# Neural-network predictions for real and hypothetical materials (not first-principles results)

Formula & Space group & System & Functional & Remark & Result \\
\hline
orthorhombic SrBi4Te5SeS3 & Pmma, orthorhombic & - & ML-r2SCAN and r2SCAN+rVV10 & - & ε_inf 17 \\
orthorhombic LiCu3Ag2Cl9 & C2221, orthorhombic & - & ML-r2SCAN+rVV10 & - & modulus of rigidity 11 GPa \\
monolayer GaTe/As(0001) interface & - & - & ML-r2SCAN+rVV10 with HSE06 band edges & this method failed a lab check & n-SBH 0.7 eV \\
hexagonal La2YMg6(0001) surface & P6/mmm, hexagonal & - & ML-r²SCAN & - & electron work function 2.9 eV \\
Hg0.625Zn0.375Se0.125Te0.875/Hg0.625Cd0.375S0.375Te0.625 on Zn0.4375Cd0.5625Te(001) & - & - & ML-HSE06 + spin-orbit coupling & this method failed a lab check & hole barrier from Hg0.625Zn0.375Se0.125Te0.875 into Hg0.625Cd0.375S0.375Te0.625 0.2 eV \\
monoclinic KScW2O8 (potassium scandium tungstate) & C2/c, monoclinic & neutral V_O, O-rich & ML-r²SCAN & - & energy of formation 5.3 eV \\
Cd4S3Se & Pmn21 & (110) surface & ML-r2SCAN+rVV10 & - & surface energy σ 0.5 J/m² \\
tetragonal Rh2Ca2GeSi & P4/mmm, tetragonal & - & ML-r²SCAN & - & modulus of rigidity 49 GPa \\
amorphous Ge0.9B0.1O1.95 on 4H-SiC & - & - & ML-r2SCAN with hybrid band edges & a learned potential made the glass; this method failed a lab check & electron barrier height 0.3 eV \\
Hf2Al3C4 & P63/mmc & - & ML-r²SCAN & - & modulus of rigidity 171 GPa \\
film of CaAg on O-terminated diamond(111) & - & - & ML-r²SCAN & - & γ_int -4.3 J/m² \\
YbCrB3 & Cmcm & (131) surface & ML-r²SCAN & - & surface energy σ 2.2 J/m² \\
In0.125Al0.6875Ga0.1875N/Al0.1875Ga0.8125N on AlN(0001) & - & - & ML-HSE06 + spin-orbit coupling & this method failed a lab check & hole barrier from In0.125Al0.6875Ga0.1875N into Al0.1875Ga0.8125N -0.2 eV \\
DyMoO4Br & C2/m & Br migration by the vacancy mechanism, charge: -1, path: the easiest & ML-HSE06 on a learned potential's paths & - & migration energy 1.1 eV \\
β-Ga1.75Al0.25O3/β-Ga2O3 interface, strained to β-AlIn0.25Ga0.75O3 (001) & - & - & an ML model of a dielectric-dependent hybrid + spin-orbit coupling & this method failed a lab check & electron barrier from β-Al0.25Ga1.75O3 into β-Ga2O3 -0.2 eV \\
Nb2C(201)/Mg3NF3(100) interface & - & - & ML-r2SCAN+rVV10 & this method failed a lab check & ideal work of separation (W_sep) 1.6 J/m² \\
non-crystalline Ni-Zr-Hf (46 at.% Zr and 7 at.% Hf, balance Ni) & - & - & ML-r²SCAN & a learned potential made the glass; the modulus is about 15% above a fully relaxed glass's & Young's modulus (Y) 85 GPa \\
Se-Ga-As-Al glass (36 at.% Ga, 19 at.% As and 4 at.% Al, balance Se) & - & - & ML-HSE & a learned potential made the glass & estimated gap without tail states 2.4 eV \\
β-Ga1.75In0.25O3/β-Al1.25In0.5Ga0.25O3 interface, strained to β-Al1.5In0.25Ga0.25O3 (001) & - & - & an ML model of a dielectric-dependent hybrid + spin-orbit coupling & this method failed a lab check & electron barrier from β-In0.25Ga1.75O3 into β-Al1.25In0.5Ga0.25O3 0.6 eV \\
tetragonal GdNi2B2 & I4/mmm, tetragonal & - & ML-GGA-PBEsol & - & E_form -0.5 eV per atom \\
BaAuIn2Sn & I4mm & - & ML-r²SCAN & - & E_form -0.6 eV per atom \\
monoclinic ZnWSe4 & P2/c, monoclinic & H_i & ML-DD-RSH-CAM & further charges may be stable & (+/0) charge transition level above the VBM 0.7 eV \\
Fd-3m Mg2GeO4(110) on P21/m HfSe3(101), fit 2 & - & - & ML-r2SCAN+rVV10 with HSE06 band edges & - & hole barrier from Mg2GeO4 into HfSe3 -3.3 eV \\
triclinic TlGaSO3Cl3F & P1, triclinic & - & ML-HSE & - & estimated band gap 5.6 eV \\
Se-Ge-Si-As glass (22 at.% Ge, 17 at.% Si and 15 at.% As, balance Se) & - & - & ML-r2SCAN+rVV10 & a learned potential made the glass & energy of formation -0.2 eV per atom \\
orthorhombic PmTa6Zn3Pt10(011) surface & Cmmm, orthorhombic & - & ML-r²SCAN & - & electron work function 4.4 eV \\
aluminum calcium germanium oxide glass (Al0.75Ca0.17Ge0.08O1.455) & - & - & ML-r²SCAN & a learned potential made the glass & static dielectric constant ε0 9 \\
SrCaMoF7 & P21/c & - & ML-r²SCAN & - & compression modulus 56 GPa \\
amorphous Tm0.5Zn0.5O0.91P0.23 on InAs & - & - & ML-r2SCAN with hybrid band edges & a learned potential made the glass; this method failed a lab check; 4f levels left out & electron barrier height 2.3 eV \\
amorphous Hf64Al36 oxide & - & - & ML-r2SCAN+rVV10 & a learned potential made the glass & Young's modulus (Y) 155 GPa \\
monoclinic NbCo15BPt2 & Cm, monoclinic & - & ML-r²SCAN & - & ħω_p 3.1 eV \\
tetragonal Sr5TeSe4 & I4/mcm, tetragonal & tellurium–strontium anti-site defect pair, charge: 0 & ML-r2SCAN+rVV10 & - & swap energy ΔE_swap for two nearby atoms 7.4 eV \\